Estimated by a model fitted to DFT

With estimated HSE06, we obtain for a complex of barium on the carbon site and zinc on the silicon site in zinc-blende SiC a binding energy (positive if they attract) (Ba_C(+2) + Zn_Si(-1) → Ba_C–Zn_Si(+1)) of 2.73 eV.

Calculations on the first-neighbour pair formed by interstitial Si and substitutional Ag on the Si site in Si-I with ML-HSE06 (remark: shallow levels aren't counted) yield a 0/-1 charge-state transition energy above the VBM of 1.04 eV.

With ML-estimated r2SCAN, we obtain for interstitially diffusing He with charge 0 in β-Ga2O3 a migration barrier of 0.38 eV.

Calculations on the nearest-neighbour configuration of a single O interstitial and Ga at an interstitial site in wurtzite GaN with estimated HSE06 (remark: shallow levels aren't counted) yield a +3/+1 level, VBM-referenced of 1.21 eV.

Calculations on Ge on the Al sublattice next to the Ba_Al substitutional defect in corundum (Al2O3) with ML-predicted HSE06 (remark: shallow levels aren't counted) yield a ε(0/-2) − E_V of 6.03 eV.

With surrogate r2SCAN, we obtain for Mn in interstitial configuration [+2] in TiO2 in P42/mnm (rutile) a long-range migration barrier of 0.76 eV.

Calculations on migration of interstitial Ru in ZrO2 in P21/c (monoclinic, charge 0) with ML-predicted r2SCAN yield a kinetic barrier to long-range diffusion of 2.55 eV.

With surrogate HSE06, we obtain for the Mg_In-Si_O complex in bixbyite In2O3 (remark: shallow levels aren't counted) a ε(+5/+3) above the valence band maximum of 1.87 eV.

With ML-predicted HSE06, we obtain for the W_Hf substitutional defect and the K_i defect side by side in monoclinic HfO2 a binding energy (positive if they attract) (W_Hf(-1) + K_i(+1) → W_Hf–K_i(0)) of 0.58 eV.

Calculations on Fe on the Ge site paired with a Ga atom occupying a Ge site in tetragonal GeO2 with ML-HSE06 (remark: shallow levels aren't counted) yield a position of the -1/-2 level above the VBM of 1.9 eV.

Calculations on substitutional B on the Al sublattice paired with Fe substituting for Al in wurtzite AlN in P63mc with estimated HSE06 (remark: shallow levels aren't counted) yield a transition level above valence band (+1/0) of 0.71 eV.

Calculations on the In monovacancy directly beside the Ag_In substitutional defect in zinc-blende InP in F-43m with ML-HSE06 yield a binding energy associated with Ag_In(0) + v_In(0) → Ag_In–v_In(0) of 1.15 eV.

Calculations on a Zr_Ga substitution paired with interstitial Mn in cubic GaAs with surrogate HSE06 yield a binding energy (positive if they attract) (Zr_Ga(+1) + Mn_i(+1) → Zr_Ga–Mn_i(+2)) of -0.06 eV.

With surrogate HSE06, we obtain for a H atom at an interstitial site beside substitutional Fe on the Zr sublattice in HfZrO4 in Pc (an ordered alloy) (remark: shallow levels aren't counted) a location of ε(+2/+1) above the valence band edge of 0.63 eV.

Calculations on the Nb_Si-Se_O complex in low quartz (SiO2) with ML-predicted HSE06 (remark: shallow levels aren't counted) yield a charge transition level (+3/+2) below the conduction band minimum of 7.34 eV.

Calculations on Ba in place of one Mg atom paired with substitutional Ti on the Mg sublattice in rock-salt MgO with ML-estimated HSE06 yield a complex binding energy for total charge +1 of 0.17 eV.

Calculations on migration of the vanadium interstitial in lanthanum aluminate (LaAlO3) in R-3c, no. 167 (rhombohedral, q=+3) with ML-estimated r2SCAN yield a migration barrier of 1.79 eV.

Calculations on Mg on the Sn site paired with Ti on the Sn site in rutile SnO2 with estimated HSE06 yield an equilibrium binding energy at mid-gap of 0.36 eV.

Calculations on interstitial gold diffusion in ZnTe in F-43m (zinc-blende, charge -1) with ML-predicted r2SCAN yield a kinetic barrier to long-range diffusion of 0.71 eV.

Calculations on Br on Te's site next to Cl on Te's site in zinc-blende CdTe with estimated HSE06 yield a binding energy associated with Br_Te(+1) + Cl_Te(+1) → Br_Te–Cl_Te(+2) of -0.1 eV.

With ML-HSE06, we obtain for substitutional Ba on the Hf sublattice paired with substitutional W on the Si sublattice in hafnon, HfSiO4 an energy gain upon Ba_Hf(0) + W_Si(+2) → Ba_Hf–W_Si(+2) of 0.3 eV.